| Compound | Space group | Case | Functional | Solution energy E_sol (elemental solute reference) [eV] |
|---|---|---|---|---|
| Ir | Fm-3m, cubic | zirconium dissolved at low concentration | ML-DFT (r2SCAN) | -2.32 |